Calculated results with some random noise added

According to approximate DFT-r2SCAN, Si migration by the interstitial mechanism in HfO2 [Pca21] (polar orthorhombic, charge +4) has a migration barrier (along [0 0 1]) of 2.11 eV.

According to approximate DFT-HSE06, Fe on Ga's site next to Si on Ga's site in β-Ga2O3 [C2/m] has a transition level above valence band (+2/+1) of 0.1 eV.

According to approximate DFT-HSE06, a substitutional aluminum atom paired with an iron interstitial (Al(Si)–Fe(i)) in elemental silicon has a binding energy (positive if they attract) (Fermi level at the valence band's top) of 0.78 eV.

According to approximate DFT-HSE06, an indium dopant on a gallium site paired with a gallium interstitial (In(Ga)–Ga(i)) in gallium mononitride has a binding energy (positive if they attract) (between neutral defects) of 0.69 eV.

According to approximate DFT-HSE06, N on C's site next to interstitial H in 3C-SiC [F-43m] has a binding energy (positive if they attract) (N_C(+1) + H_i(+1) → N_C–H_i(+2)) of -0.33 eV.

According to approximate DFT-HSE06, an yttrium dopant on an aluminum site paired with a zirconium dopant on an aluminum site (Y(Al)–Zr(Al)) in sapphire (aluminum(III) oxide) has a binding energy (positive if they attract) (Y_Al(0) + Zr_Al(0) → Y_Al–Zr_Al(0)) of 0.04 eV.